Task: estimate the ML-r²SCAN result for Sc<sub>6</sub>GeSe<sub>5</sub> (space group Pmmm, no. 47).
Answer: maximum Drude plasma frequency 4.5 eV

Task: estimate the ML-r²SCAN result for Nb3AsTa6O24 (space group R3).
Answer: E<sub>CB2</sub> − E<sub>CB1</sub> 0.0 eV

Task: estimate the ML-r²SCAN+U result for Cr<sub>2</sub>TiTeO<sub>8</sub> (space group Cmmm, no. 65) (at a temperature of 300 K).
Answer: lattice contribution to the thermal conductivity with 100 nm grains 15 W/(m·K)

Q: What does ML-r²SCAN+rVV10 with HSE06 band edges give for the In<sub>Ag</sub> defect in ordered AgIn<sub>0.5</sub>Al<sub>0.5</sub>Te<sub>2</sub> (space group I-4, no. 82) (at the defect's most favorable μ limit) (remark: further charges may be stable)?
A: The formation energy at the VBM for charge state +1 is 0.6 eV.